Estimates for ideal, clean interfaces

Calculations on Pm-3m LaSn3(110) on Fm-3m RbBr(100) with ML-predicted r2SCAN+rVV10 (remark: this method failed a lab check: work of separation) yield a W_sep of 0.36 J m⁻².